Machine-learning estimates for real and hypothetical materials.

We ran ML-r2SCAN meta-GGA on Sc4Pd5Zn4 (space group I4/m) and found that its lowest plasma frequency is 2.9 eV. When Sc2PdIr6 (space group P-3m1) is calculated with ML-r2SCAN meta-GGA, the lowest plasma frequency is 3.0 eV. We ran ML-r2SCAN meta-GGA on YTiPd2 (space group Amm2) and found that its lowest plasma frequency is 2.5 eV. When Y2RuPdC (space group P2/m) is calculated with ML-r2SCAN meta-GGA, the lowest plasma frequency is 3.3 eV. When V12Zn3Au (space group Pmmm) is calculated with ML-r2SCAN meta-GGA, the lowest plasma frequency is 1.6 eV. We ran ML-r2SCAN meta-GGA on TaAlZn9Ni3Mo2 (space group Imm2) and found that its lowest plasma frequency is 2.2 eV. We ran ML-r2SCAN meta-GGA on Zr6CrIn2 (space group P-1) and found that its lowest plasma frequency is 1.4 eV. When SrNi4Fe8 (space group I4/mmm) is calculated with ML-r2SCAN meta-GGA, the lowest plasma frequency is 3.6 eV. When LaYInZn (space group Fmm2) is calculated with ML-r2SCAN meta-GGA, the lowest plasma frequency is 2.4 eV. When Ca2YAg3 (space group Cmmm) is calculated with ML-r2SCAN meta-GGA, the lowest plasma frequency is 4.3 eV. When Al6RhSb2 (space group P-62m) is calculated with ML-r2SCAN meta-GGA, the lowest plasma frequency is 3.8 eV. When Mg2Sc8Mn3Cr3 (space group R-3m) is calculated with ML-r2SCAN meta-GGA, the lowest plasma frequency is 1.3 eV. When Sc3Co (space group Imma) is calculated with ML-r2SCAN meta-GGA, the lowest plasma frequency is 1.5 eV. We ran ML-r2SCAN meta-GGA on ScRh6Zn6 (space group Immm) and found that its lowest plasma frequency is 3.2 eV. We ran ML-r2SCAN meta-GGA on Y3Cu2Al (space group P4/mmm) and found that its lowest plasma frequency is 3.4 eV. We ran ML-r2SCAN meta-GGA on Ir8Sc7Ge10 (space group Cmcm) and found that its lowest plasma frequency is 1.5 eV.